Estimated by a model fitted to DFT

Formula	Case	Functional	Remark	Location of ε(+6/+5) above the valence band edge [eV]
polar orthorhombic HfO2	interstitial Cr next to interstitial Ni	ML-predicted HSE06	shallow levels aren't counted	0.93